Estimates for ideal, clean interfaces

We ran surrogate r2SCAN+rVV10 on a CaMg₂Sb₂(0001) [P3̄m1]/TlSbTe₂(0001) [R3̄m] stack and found that its work of separation W_sep is 0.5 J/m2. We ran surrogate r2SCAN+rVV10 on a Ba₃P₄(010) [Fdd2]/GeSe(100) [Pnma] stack and found that its work of separation W_sep is 0.57 J/m2. We ran surrogate r2SCAN+rVV10 on a WC(101̄0) [P6̄m2]/YCuO₂(112̄0) [P6₃/mmc] stack (remark: this method failed a lab check: work of separation) and found that its work of separation W_sep is 1.47 J/m2. When I4/mmm VNi3(101) on Pm-3m PrCd(100) is calculated with surrogate r2SCAN+rVV10, the work of separation W_sep is 3.75 J/m2. When P6/mmm YSi2(11-20) on Pm-3m LaPb3(110) is calculated with surrogate r2SCAN+rVV10, the work of separation W_sep is 1.44 J/m2. When Cr(110) in contact with cubic perovskite-type KMgF₃(110) is calculated with surrogate r2SCAN+rVV10 (remark: this method failed a lab check: a work of adhesion's change between two substrates), the work of separation W_sep is 0.83 J/m2. When P-3m1 PdTe2(0001) on Fm-3m VH2(111) is calculated with surrogate r2SCAN+rVV10, the work of separation W_sep is 1.04 J/m2. We ran surrogate r2SCAN+rVV10 on Pm-3m NdZn(110) on Pmc21 AlGaN2(010) [wurtzite (10-10)] (remark: this method failed a lab check: work of separation) and found that its work of separation W_sep is 2.3 J/m2. When a CaSe(100) [Fm3̄m]/SrS₂(112) [I4/mcm] stack is calculated with surrogate r2SCAN+rVV10, the work of separation W_sep is 0.53 J/m2. When I41/a BaAu2O4(112) on F-43m YPtSb(110) is calculated with surrogate r2SCAN+rVV10, the work of separation W_sep is 3.68 J/m2. When Cmce LaOS(201) on Fm-3m GeTe(100) is calculated with surrogate r2SCAN+rVV10, the work of separation W_sep is 0.83 J/m2. We ran surrogate r2SCAN+rVV10 on a Hf₃Te₂(001) [I4/mmm]/MnTiO₃(0001) [R3̄] stack (remark: this method failed a lab check: work of separation) and found that its work of separation W_sep is 0.52 J/m2. When Al(111) in contact with matlockite-type BiOCl(001) is calculated with surrogate r2SCAN+rVV10 (remark: this method failed a lab check: a work of adhesion's change between two substrates), the work of separation W_sep is 0.32 J/m2. We ran surrogate r2SCAN+rVV10 on a CaMoO₄(112) [I4₁/a]/TlSbTe₂(0001) [R3̄m] stack and found that its work of separation W_sep is 0.28 J/m2. When Fm-3m YSe(100) on Pm-3m BaSnO3(100) is calculated with surrogate r2SCAN+rVV10 (remark: this method failed a lab check: work of separation), the work of separation W_sep is 3.48 J/m2. We ran surrogate r2SCAN+rVV10 on an InP(110) [F4̄3m]/RbAu(100) [Pm3̄m] stack and found that its work of separation W_sep is 0.95 J/m2. When P6/mmm ZrB2(0001) on Fm-3m NaCl(110) is calculated with surrogate r2SCAN+rVV10 (remark: this method failed a lab check: work of separation), the work of separation W_sep is 0.87 J/m2. We ran surrogate r2SCAN+rVV10 on a ScVO₄(101) [I4₁/amd]/La₂O₃(0001) [P3̄m1] stack and found that its work of separation W_sep is 1.43 J/m2. When a TaIr₃(100) [Pm3̄m]/RhSi(100) [P2₁3] stack is calculated with surrogate r2SCAN+rVV10, the work of separation W_sep is 4.16 J/m2. When an Ir₂Si(001) [Pnma]/Li₃N(101̄0) [P6/mmm] stack is calculated with surrogate r2SCAN+rVV10 (remark: this method failed a lab check: work of separation), the work of separation W_sep is 1.86 J/m2. We ran surrogate r2SCAN+rVV10 on a TmTl(110) [Pm3̄m]/TmMg(100) [Pm3̄m] stack and found that its work of separation W_sep is 2.11 J/m2. We ran surrogate r2SCAN+rVV10 on Fm-3m LaH2(110) on Fm-3m MgO(100) (remark: this method failed a lab check: work of separation) and found that its work of separation W_sep is 0.68 J/m2. We ran surrogate r2SCAN+rVV10 on Sb(0001) in contact with C40-type VSi₂(0001) (remark: this method has passed no lab check, and failed one on pairs that react) and found that its work of separation W_sep is 1.25 J/m2. When a Ni₂B(101) [I4/mcm]/Be(101̄0) [P6₃/mmc] stack is calculated with surrogate r2SCAN+rVV10, the work of separation W_sep is 4.28 J/m2. We ran surrogate r2SCAN+rVV10 on a LuRh₂(110) [Fd3̄m]/NaInS₂(101̄4) [R3̄m] stack (remark: this method failed a lab check: work of separation) and found that its work of separation W_sep is 1.71 J/m2. We ran surrogate r2SCAN+rVV10 on a Gd₃BiO₃(100) [C2/m]/Ba₂Bi₂O₅(100) [P2₁/c] stack and found that its work of separation W_sep is 1.12 J/m2. When an YbIn(111) [Pm3̄m]/LaRh₂(111) [Fd3̄m] stack is calculated with surrogate r2SCAN+rVV10, the work of separation W_sep is 2.63 J/m2. When an YPt₂(100) [Fd3̄m]/ZrPtGe(100) [Pnma] stack is calculated with surrogate r2SCAN+rVV10, the work of separation W_sep is 3.74 J/m2. When P63/mmc Sr(10-11) on P63/mmc NiSb(10-10) is calculated with surrogate r2SCAN+rVV10, the work of separation W_sep is 2.06 J/m2. When a Bi(011̄2) [R3̄m]/ScAlN₂(100) [Pmc2₁] [wurtzite (11-20)] stack is calculated with surrogate r2SCAN+rVV10 (remark: this method failed a lab check: work of separation), the work of separation W_sep is 0.78 J/m2. We ran surrogate r2SCAN+rVV10 on a HoRh(110) [Pm3̄m]/SiO₂(101̄1) [P3₂21] stack (remark: this method failed a lab check: work of separation) and found that its work of separation W_sep is 3.17 J/m2. We ran surrogate r2SCAN+rVV10 on a Ti₃AlC(100) [Pm3̄m]/Ag₂SO₄(001) [Fddd] stack (remark: this method failed a lab check: work of separation) and found that its work of separation W_sep is 2.32 J/m2.